Estimated by a model fitted to DFT

According to estimated r2SCAN+rVV10, HoNiSb(110) with a GeSe(100) overlayer has a work of separation per unit area of 1.05 J/m².